Learned estimates of DFT results for real and hypothetical materials (not first-principles results).

[ML-r2SCAN+U] Mg4Fe5S3O18 (C2/c): total magnetic moment per atom = 0.00 μ_B/atom
[ML-r2SCAN+rVV10] CLa₈O₃ (No. 12): bulk/shear modulus ratio = 2.7